Properties predicted by machine learning for possibly hypothetical materials (not calculations)

ML-r2SCAN and r2SCAN+rVV10 run on LaBi3S6 [P21/m] finished: static relative permittivity = 34.9